At the ML-r2SCAN+rVV10 with HSE06 band edges level, a film of copper (111) on SrZn$_2$As$_2$ (10-11) (remark: this method failed a lab check) shows an electron barrier of 0.57 eV.

According to ML-r2SCAN+rVV10 with HSE06 band edges, a film of zinc (0001) on Cu$_2$HgGeS$_4$ (001) (remark: this method failed a lab check) has an electron barrier of 0.06 eV.

According to ML-r2SCAN+rVV10 with HSE06 band edges, a film of NbIr (110) on barium tungstate (001) (remark: this method failed a lab check) has an electron barrier of 1.41 eV.

At the ML-r2SCAN+rVV10 with HSE06 band edges level, a film of hexagonal niobium nitride (10-11) on indium monosulfide (010), coincidence cell 3 (remark: this method failed a lab check) shows an electron barrier of 0.80 eV.

According to ML-r2SCAN+rVV10 with HSE06 band edges, a film of zirconium tritelluride (10-1) on neodymium aluminate (10-11) (remark: this method failed a lab check; 4f levels left out) has an electron barrier of 2.13 eV.

At the ML-r2SCAN+rVV10 with HSE06 band edges level, a film of Hf$_3$AlN (021) on aluminum nitride (11-20) (remark: this method failed a lab check) shows an electron barrier of 2.36 eV.

According to ML-r2SCAN+rVV10 with HSE06 band edges, a film of ThIr$_5$ (0001) on zirconium silicate (100) (remark: this method failed a lab check) has an electron barrier of 2.11 eV.

According to ML-r2SCAN+rVV10 with HSE06 band edges, P-6m2 MoP(10-11) on F-43m BeS(110) (remark: this method failed a lab check) has an electron barrier of 1.59 eV.

At the ML-r2SCAN+rVV10 with HSE06 band edges level, a film of Ti$_2$GaN (10-10) on mercuric fluoride (110) (remark: this method failed a lab check) shows an electron barrier of -0.24 eV.

According to ML-r2SCAN+rVV10 with HSE06 band edges, a film of α-W (110) on Sr$_4$As$_2$O (001) (remark: this method failed a lab check) has an electron barrier of 0.01 eV.

According to ML-r2SCAN+rVV10 with HSE06 band edges, Fm-3m Al(110) on I-42d CuGaS2(110) (remark: this method failed a lab check) has an electron barrier of 1.00 eV.

According to ML-r2SCAN+rVV10 with HSE06 band edges, a film of discandium carbide (0001) on lithium peroxide (10-10) (remark: this method failed a lab check) has an electron barrier of 1.70 eV.

At the ML-r2SCAN+rVV10 with HSE06 band edges level, a film of cubic niobium nitride (100) on titanium nickel tin (110) (remark: this method failed a lab check) shows an electron barrier of 0.17 eV.

According to ML-r2SCAN+rVV10 with HSE06 band edges, a film of scandium monoselenide (100) on indium monoselenide (0001) (P-6m2) (remark: this method failed a lab check) has an electron barrier of -0.13 eV.

According to ML-r2SCAN+rVV10 with HSE06 band edges, a film of tantalum digermanide (0001) on tin dioxide (100) (remark: this method failed a lab check) has an electron barrier of -0.31 eV.

According to ML-r2SCAN+rVV10 with HSE06 band edges, P42/mnm RuO2(100) on Fm-3m Li2Te(111) (remark: this method failed a lab check) has an electron barrier of 2.58 eV.

According to ML-r2SCAN+rVV10 with HSE06 band edges, a film of Hf$_2$Ge (112) on calcium scandate (100) (remark: this method failed a lab check) has an electron barrier of 1.13 eV.

According to ML-r2SCAN+rVV10 with HSE06 band edges, a film of antimony (0001) on Zr$_3$GeO$_8$ (101) (remark: this method failed a lab check) has an electron barrier of 2.58 eV.

According to ML-r2SCAN+rVV10 with HSE06 band edges, a film of tetrapalladium sulfide (100) on magnesium hydride (100) (remark: this method failed a lab check) has an electron barrier of 1.92 eV.

According to ML-r2SCAN+rVV10 with HSE06 band edges, a film of Ti$_2$GaC (10-10) on nickel fluoride (101) (remark: this method failed a lab check) has an electron barrier of 2.39 eV.

At the ML-r2SCAN+rVV10 with HSE06 band edges level, Pbcn W2C(010) on R-3m MgAl2Se4(0001) (remark: this method failed a lab check) shows an electron barrier of 0.28 eV.

According to ML-r2SCAN+rVV10 with HSE06 band edges, a film of PdCoO$_2$ (0001) on calcium dialuminate (100) (remark: this method failed a lab check) has an electron barrier of 1.87 eV.

At the ML-r2SCAN+rVV10 with HSE06 band edges level, a film of aluminum (100) on Ge$_2$ON$_2$ (010) (remark: this method failed a lab check) shows an electron barrier of 1.24 eV.

According to ML-r2SCAN+rVV10 with HSE06 band edges, Pm-3m RuAl(100) on Cmc21 Mg2PN3(100) (remark: this method failed a lab check) has an electron barrier of 3.08 eV.

According to ML-r2SCAN+rVV10 with HSE06 band edges, a film of samarium (0001) on hexagonal molybdenum ditelluride (0001) (remark: this method failed a lab check; 4f levels left out) has an electron barrier of 0.37 eV.

At the ML-r2SCAN+rVV10 with HSE06 band edges level, P-3m1 Sb2Te(0001) on P-3m1 BaMg2As2(10-11) (remark: this method failed a lab check) shows an electron barrier of 1.33 eV.

According to ML-r2SCAN+rVV10 with HSE06 band edges, a film of platinum silicide (101) on cadmium bromide (0001) [4H polytype] (remark: this method failed a lab check) has an electron barrier of 0.61 eV.

At the ML-r2SCAN+rVV10 with HSE06 band edges level, a film of Y$_2$BiO$_2$ (001) on antimony telluride (0001) (remark: this method failed a lab check) shows an electron barrier of -0.35 eV.

According to ML-r2SCAN+rVV10 with HSE06 band edges, Fm-3m Pd(100) on P21/c As2Se3(010) (remark: this method failed a lab check) has an electron barrier of 1.24 eV.

According to ML-r2SCAN+rVV10 with HSE06 band edges, a film of Sb$_2$Te (0001) on tellurium (10-10) (remark: this method failed a lab check) has an electron barrier of 0.21 eV.

According to ML-r2SCAN+rVV10 with HSE06 band edges, P4/mmm FePt(001) on Fm-3m Li2O(111) (remark: this method failed a lab check) has an electron barrier of 4.28 eV.

At the ML-r2SCAN+rVV10 with HSE06 band edges level, a film of platinum (110) on lithium antimonide (111), coincidence cell 2 (remark: this method failed a lab check) shows an electron barrier of 0.73 eV.